Estimates from a network trained on simulations for materials that may not exist (not first-principles results)

Y2GaN3 [Pnma], neutral N vacancy, N-rich by ML-r2SCAN -> ΔEf 2.49 eV
LiRh2B2N(101) surface [I4/mmm] by ML-r2SCAN -> work function 3.75 eV